According to ML-r2SCAN with hybrid band edges, a TiMgO₃/1L-MoTe₂ stack (remark: a learned potential made the glass; this method failed a lab check) has an electron tunneling barrier of 1.33 eV. At the ML-r2SCAN with hybrid band edges level, a B₀.₅Al₀.₅O₁.₀₇N₀.₄₆/4H-SiC stack (remark: a learned potential made the glass; this method failed a lab check) shows an electron tunneling barrier of 1.78 eV. At the ML-r2SCAN with hybrid band edges level, amorphous Zn0.8Y0.2O1.1 on GaN (remark: a learned potential made the glass; this method failed a lab check) shows an electron tunneling barrier of -0.34 eV. At the ML-r2SCAN with hybrid band edges level, an YN₀.₇₈O₀.₃₃/1L-MoS₂ stack (remark: a learned potential made the glass; this method failed a lab check) shows an electron tunneling barrier of 1.72 eV. At the ML-r2SCAN with hybrid band edges level, a La₀.₉Ca₀.₁O₁.₄₅/GaN stack (remark: a learned potential made the glass; this method failed a lab check) shows an electron tunneling barrier of 1.65 eV. At the ML-r2SCAN with hybrid band edges level, a Ga₀.₉Ca₀.₁O₁.₄₅/GaN stack (remark: a learned potential made the glass; this method failed a lab check) shows an electron tunneling barrier of 0.49 eV. According to ML-r2SCAN with hybrid band edges, a Hf₀.₂Ge₀.₈N₂/SiGe stack (remark: a learned potential made the glass; this method failed a lab check) has an electron tunneling barrier of 0.72 eV. According to ML-r2SCAN with hybrid band edges, a Ta₀.₇Ga₀.₃O₂.₂/1L-WSe₂ stack (remark: a learned potential made the glass; this method failed a lab check) has an electron tunneling barrier of 0.48 eV. At the ML-r2SCAN with hybrid band edges level, a Ti₀.₇Fe₀.₃O₁.₁₃N₀.₄₈/GaN stack (remark: a learned potential made the glass; this method failed a lab check) shows an electron tunneling barrier of 0.25 eV. At the ML-r2SCAN with hybrid band edges level, a Ge₀.₇Er₀.₃O₁.₈₅/Ge stack (remark: a learned potential made the glass; this method failed a lab check; 4f levels left out) shows an electron tunneling barrier of 1.61 eV. At the ML-r2SCAN with hybrid band edges level, amorphous Nb0.9Mg0.1O1.43N0.61 on GaSb (remark: a learned potential made the glass; this method failed a lab check) shows an electron tunneling barrier of 0.44 eV. At the ML-r2SCAN with hybrid band edges level, a Dy₀.₈Nd₀.₂O₁.₅/4H-SiC stack (remark: a learned potential made the glass; this method failed a lab check; 4f levels left out) shows an electron tunneling barrier of -0.25 eV. According to ML-r2SCAN with hybrid band edges, an ErN₀.₂₇O₁.₀₉/4H-SiC stack (remark: a learned potential made the glass; this method failed a lab check; 4f levels left out) has an electron tunneling barrier of -0.25 eV. At the ML-r2SCAN with hybrid band edges level, amorphous Ta0.8Al0.2O2.3 on monolayer MoTe2 (remark: a learned potential made the glass; this method failed a lab check) shows an electron tunneling barrier of 0.59 eV. According to ML-r2SCAN with hybrid band edges, a Be₀.₇Ti₀.₃O₁.₃/4H-SiC stack (remark: a learned potential made the glass; this method failed a lab check) has an electron tunneling barrier of 0.17 eV. At the ML-r2SCAN with hybrid band edges level, amorphous B0.9Ho0.1O0.91As0.39 on GaN (remark: a learned potential made the glass; this method failed a lab check; 4f levels left out) shows an electron tunneling barrier of 2.91 eV. According to ML-r2SCAN with hybrid band edges, a B₀.₈Mg₀.₂O₁.₄/1L-MoSe₂ stack (remark: a learned potential made the glass; this method failed a lab check) has an electron tunneling barrier of 2.90 eV. According to ML-r2SCAN with hybrid band edges, amorphous Ta0.9Y0.1O2.4 on Si (remark: a learned potential made the glass; this method failed a lab check) has an electron tunneling barrier of 0.69 eV. At the ML-r2SCAN with hybrid band edges level, a SiN₁.₀₄O₀.₄₄/SiGe stack (remark: a learned potential made the glass; this method failed a lab check) shows an electron tunneling barrier of 2.51 eV. At the ML-r2SCAN with hybrid band edges level, an In₀.₈Tm₀.₂O₁.₀₉N₀.₂₇/GaN stack (remark: a learned potential made the glass; this method failed a lab check; 4f levels left out) shows an electron tunneling barrier of -1.33 eV. At the ML-r2SCAN with hybrid band edges level, a Zn₀.₈Zr₀.₂O₁.₂/GaN stack (remark: a learned potential made the glass; this method failed a lab check) shows an electron tunneling barrier of -0.05 eV. According to ML-r2SCAN with hybrid band edges, amorphous Zr0.6Hf0.4O1.22N0.52 on monolayer WSe2 (remark: a learned potential made the glass; this method failed a lab check) has an electron tunneling barrier of 0.91 eV. According to ML-r2SCAN with hybrid band edges, a Ti₀.₇Ta₀.₃O₁.₅₆N₀.₃₉/4H-SiC stack (remark: a learned potential made the glass; this method failed a lab check) has an electron tunneling barrier of -0.61 eV. According to ML-r2SCAN with hybrid band edges, a P₀.₈Sc₀.₂O₂.₃/Ge stack (remark: a learned potential made the glass; this method failed a lab check) has an electron tunneling barrier of 4.60 eV.